Surrogate-model predictions for materials that may not exist (not first-principles results)

Calculations on NaSc3(H2PO3)6(HPO3)2 in P-1 with ML-r2SCAN + SOC yield a conduction spin splitting coefficient α of 0.0000 eV Å. Calculations on Hf2F4O in P21/c, no. 14 with ML-r2SCAN + SOC yield a conduction spin splitting coefficient α of 0.0000 eV Å. With ML-r2SCAN + SOC, we obtain for TlSn2SbO8 in Cmmm a conduction spin splitting coefficient α of 0.0000 eV Å. With ML-r2SCAN + SOC, we obtain for rubidium peroxide in Immm, no. 71 a conduction spin splitting coefficient α of 0.0000 eV Å. With ML-r2SCAN + SOC, we obtain for Ca4BiAsTe in Imm2, no. 44 a conduction spin splitting coefficient α of 0.1370 eV Å. With ML-r2SCAN + SOC, we obtain for Au7P10Cl in P-62m, no. 189 a conduction spin splitting coefficient α of 0.1528 eV Å. With ML-r2SCAN + SOC, we obtain for ZnBe5N4 in R3m, no. 160 a conduction spin splitting coefficient α of 0.0112 eV Å. Calculations on YCa3As3 in P3m1, no. 156 with ML-r2SCAN + SOC yield a conduction spin splitting coefficient α of 0.0702 eV Å. Calculations on Cs2BeGeTe4 in Fddd, no. 70 with ML-r2SCAN + SOC yield a conduction spin splitting coefficient α of 0.0000 eV Å. With ML-r2SCAN + SOC, we obtain for H10BrClO4F10 in P-1, no. 2 a conduction spin splitting coefficient α of 0.0000 eV Å. With ML-r2SCAN + SOC, we obtain for K2Pb(SeH)6 in R-3, no. 148 a conduction spin splitting coefficient α of 0.0000 eV Å. With ML-r2SCAN + SOC, we obtain for MgFeO(AsO4) in C2/c, no. 15 a conduction spin splitting coefficient α of 0.0000 eV Å. Calculations on KReF8 in P4/nmm, no. 129 with ML-r2SCAN + SOC yield a conduction spin splitting coefficient α of 0.0000 eV Å. With ML-r2SCAN + SOC, we obtain for Na2Ra6Si4O15 in P21/c, no. 14 a conduction spin splitting coefficient α of 0.0000 eV Å. Calculations on Al5As3Se3 in Pmm2 with ML-r2SCAN + SOC yield a conduction spin splitting coefficient α of 0.0865 eV Å. Calculations on C8H4ClN2OTl in P21/c with ML-r2SCAN + SOC yield a conduction spin splitting coefficient α of 0.0000 eV Å. Calculations on C5H4SrN2O5 in P-1, no. 2 with ML-r2SCAN + SOC yield a conduction spin splitting coefficient α of 0.0000 eV Å. Calculations on C14H16LiN2O6Ge in C2/c, no. 15 with ML-r2SCAN + SOC yield a conduction spin splitting coefficient α of 0.0000 eV Å. Calculations on BaSiN2 in P3112, no. 151 with ML-r2SCAN + SOC yield a conduction spin splitting coefficient α of 0.0612 eV Å. With ML-r2SCAN + SOC, we obtain for Ra2TiO4 in I4/mmm, no. 139 a conduction spin splitting coefficient α of 0.0000 eV Å. Calculations on Au7As10I in P-31m with ML-r2SCAN + SOC yield a conduction spin splitting coefficient α of 0.0000 eV Å. Calculations on KCaLaCl6 in P-31c, no. 163 with ML-r2SCAN + SOC yield a conduction spin splitting coefficient α of 0.0000 eV Å. With ML-r2SCAN + SOC, we obtain for BaPbSn2Se4 in P21/c a conduction spin splitting coefficient α of 0.0000 eV Å. Calculations on La3TaO8 in Cmcm, no. 63 with ML-r2SCAN + SOC yield a conduction spin splitting coefficient α of 0.0000 eV Å.